# Neural-network predictions for real and hypothetical materials

According to ML-r²SCAN, the (110) facet of Ca3Mn2V3O12 (calcium manganese vanadium oxide) (Ia-3d, No. 230) has a work function φ of 3.86 eV. At the ML-r²SCAN+rVV10 level, the (110) facet of Hf3NbO (hafnium niobium oxide) (Pm-3m, No. 221) shows a work function φ of 3.38 eV. According to ML-r²SCAN, the (010) facet of intermetallic Ta19AlRuW3 (Pmmm, No. 47) has a work function φ of 4.54 eV. At the ML-r²SCAN+rVV10 level, the (100) facet of InSnTe2 (indium tin telluride) (C2/c, No. 15) shows a work function φ of 4.37 eV. According to ML-r²SCAN, the (02-21) facet of Sn5Ge4 (tin germanide) (R-3m, No. 166) has a work function φ of 4.48 eV. According to ML-r²SCAN, the (010) facet of Tm3Rh2Si3 (thulium rhodium silicide) (Cmcm, No. 63) has a work function φ of 3.14 eV. According to ML-GGA-PBEsol, the (20-3) facet of Cu5O7 (copper oxide) (C2/m, No. 12) has a work function φ of 6.48 eV. According to ML-r²SCAN, the (100) surface of Ca4GeSi (Cmmm) has a work function φ of 2.48 eV. According to ML-DFT-LDA, the (211) facet of intermetallic ErHg2In (Fm-3m, No. 225) has a work function φ of 4.16 eV. According to ML-r²SCAN, the (10-13) facet of Ti2OsO2N (P3_121, No. 152) has a work function φ of 4.21 eV. According to ML-r²SCAN, the (100) facet of HfCuAs (hafnium copper arsenide) (Pnma, No. 62) has a work function φ of 4.20 eV. At the ML-r²SCAN level, the (100) facet of ZrCaF (zirconium calcium fluoride) (P4/nmm, No. 129) shows a work function φ of 2.68 eV.